Estimated by a model fitted to DFT

At the ML-estimated r2SCAN+rVV10 level, the PdAs₂(110) [Pa3̄]/Ni(111) [Fm3̄m] interface shows an ideal work of separation (W_sep) of 2.65 J m⁻².